Machine-learning estimates, not calculations

compound; method; remark; ideal work of separation [J/m^2]
CsCl-type TbZn(111) covered by cubic Ir(100); estimated r²SCAN+rVV10; -; 4.8
Fm-3m YN(100) on Pbcn MgNb2O6(010); estimated r²SCAN+rVV10; -; 1.7
P63/mmc Ti(10-10) on P4/mbm Hf3Si2(111); estimated r²SCAN+rVV10; -; 4.2
C2/m Ni3Sn4(100) on P63/mmc Ti2AlC(0001); estimated r²SCAN+rVV10; -; 3.8
monoclinic Ga2Se3(010) covered by WC-type MoP(10-11); estimated r²SCAN+rVV10; this method failed a lab check: work of separation; 1.9
wurtz-stannite Cu2HgSiS4(110) covered by orthorhombic SrCaGe(101); estimated r²SCAN+rVV10; -; 1.4
tetragonal HfO2(001) covered by tetragonal LaCuOS(001); estimated r²SCAN+rVV10; -; 0.8
rock-salt KF(100) covered by tetragonal Ba4Sb2O(001); estimated r²SCAN+rVV10; -; 0.4
hexagonal LiPd(0001) covered by anti-ThCr2Si2-type Gd2BiO2(001); estimated r²SCAN+rVV10; -; 3
CsCl-type TmTl(110) covered by CsCl-type SmRh(100); estimated r²SCAN+rVV10; -; 3.1
orthorhombic Ca2Si(011) covered by hexagonal Ti(0001); estimated r²SCAN+rVV10; this method failed a lab check: work of separation; 2
rhombohedral RbLuSe2(0001) covered by bcc Nb(110); estimated r²SCAN+rVV10; this method failed a lab check: work of separation; 0.3
Pna21 LiB3O5(100) on Pm-3m BaZrO3(110); estimated r²SCAN+rVV10; -; 1.5
trigonal La2O3(01-11) covered by antifluorite Na2O(111); estimated r²SCAN+rVV10; -; 0.7
Be(0001) deposited on Ta-terminated TaN(10−12) (tungsten carbide type); estimated r²SCAN+rVV10; this method has passed no lab check, and failed one on pairs that react; 3.4
Pb(111) on HfGeO4(001) (scheelite structure); estimated r²SCAN+rVV10; this method failed a lab check: a work of adhesion's change between two substrates; 0.5
cubic PdCu3(111) covered by hexagonal CuS(0001); estimated r²SCAN+rVV10; -; 2
C15 NdMg2(110) covered by fcc Pt(100); estimated r²SCAN+rVV10; -; 4.6
body-centered tetragonal In(101) covered by B2 ErMg(100); estimated r²SCAN+rVV10; -; 2.3
rhombohedral Y6WO12(01-12) covered by orthorhombic AuSn4(110); estimated r²SCAN+rVV10; this method failed a lab check: work of separation; 1
Cmcm TiSi2(001) on R-3c Ni3C(10-14); estimated r²SCAN+rVV10; -; 4.1
L12 Ni3Si(110) covered by trigonal Ti3O(10-10); estimated r²SCAN+rVV10; -; 4.7
P-421m BaSe3(001) on Fm-3m NaI(100); estimated r²SCAN+rVV10; -; 0.2
Cr(110) deposited on K-terminated cubic perovskite-type KMgF3(001); estimated r²SCAN+rVV10; this method failed a lab check: a work of adhesion's change between two substrates; 0.3